Estimated by a model fitted to DFT

Q: What does ML-r2SCAN+rVV10 give for Zr3O(10-11) on top of monoclinic Al2O3(100) (remark: this method failed a lab check: work of separation)?
A: The work of separation is 1.2 J/m².

Task: estimate the ML-r2SCAN+rVV10 result for Cu(111) on top of YNiBi(110) (remark: this method failed a lab check: work of separation).
Answer: work of separation 2.2 J/m²

Q: What does ML-r2SCAN+rVV10 give for Ti3AlC2(0001) on top of NdZn(111)?
A: The work of separation is 3.2 J/m².

Q: What does ML-r2SCAN+rVV10 give for KPrO2(0001) on top of Cu3AsS4(010)?
A: The work of separation is 0.5 J/m².

Task: estimate the ML-r2SCAN+rVV10 result for Fddd TiGe2(111) on Pm-3m YMg(100).
Answer: work of separation 3.1 J/m²

Task: estimate the ML-r2SCAN+rVV10 result for PrMg(100) on top of Pt(111).
Answer: work of separation 4.4 J/m²

Task: estimate the ML-r2SCAN+rVV10 result for Mo(111) on top of hexagonal CdSe(0001)A (remark: this method failed a lab check: work of separation).
Answer: work of separation 2.3 J/m²

Task: estimate the ML-r2SCAN+rVV10 result for I41/a HfGeO4(112) on P63/mmc MnTe(10-10).
Answer: work of separation 0.5 J/m²

Q: What does ML-r2SCAN+rVV10 give for Bi(0001) on top of Nb3B4(001)?
A: The work of separation is 1.6 J/m².

Q: What does ML-r2SCAN+rVV10 give for Pm-3m NiAl(110) on Fd-3m Fe3O4(110)?
A: The work of separation is 2.5 J/m².

Q: What does ML-r2SCAN+rVV10 give for Fm-3m InTe(111) on I-42m Cu2WS4(001) (remark: this method failed a lab check: work of separation)?
A: The work of separation is 0.3 J/m².

Task: estimate the ML-r2SCAN+rVV10 result for FePt(101) on top of CsICl2(10-11) (remark: this method failed a lab check: work of separation).
Answer: work of separation 1.4 J/m²

Q: What does ML-r2SCAN+rVV10 give for hexagonal Co(10-10) on top of TiAl(001)?
A: The work of separation is 5 J/m².

Q: What does ML-r2SCAN+rVV10 give for HfH2(101) on top of Si3Ge(210) [diamond structure (310)] (remark: this method failed a lab check: work of separation)?
A: The work of separation is 2.1 J/m².

Q: What does ML-r2SCAN+rVV10 give for Pd3S(001) on top of NiSi3P4(102) (remark: this method failed a lab check: work of separation)?
A: The work of separation is 2.3 J/m².

Q: What does ML-r2SCAN+rVV10 give for Co2Si(101) on top of Ag2BaSnSe4(010) (remark: this method failed a lab check: work of separation)?
A: The work of separation is 2.1 J/m².